Surrogate-model predictions

Within estimated r2SCAN+rVV10, a cubic Ta(110)/cubic LiTl(100) junction is found to have a W_sep of 2.32 J m⁻².

a hexagonal CuS(0001)/orthorhombic Ni2Si(001) junction was studied in estimated r2SCAN+rVV10, where its W_sep equals 2.11 J m⁻².

a hexagonal Mg(0001)/tetragonal AgGaSe2(110) junction was studied in estimated r2SCAN+rVV10 (remark: this method failed a lab check: work of separation), where its W_sep equals 0.92 J m⁻².

Within estimated r2SCAN+rVV10, I4/mmm Sr4As2O(001) on I4/mmm Ba2ZrO4(001) is found to have a W_sep of 0.66 J m⁻².

Within estimated r2SCAN+rVV10, a tetragonal InBi(001)/cubic NiMnSb(111) junction is found to have a W_sep of 1.58 J m⁻².

Within estimated r2SCAN+rVV10, the IrSi(011)–Al(111) interface (remark: this method has passed no lab check, and failed one on pairs that react) is found to have a W_sep of 2.6 J m⁻².

Within estimated r2SCAN+rVV10, a cubic ZrN(100)/hexagonal WN(10-10) junction is found to have a W_sep of 2.49 J m⁻².

Within estimated r2SCAN+rVV10, a tetragonal Pd4S(100)/cubic TiTc(110) junction is found to have a W_sep of 4.57 J m⁻².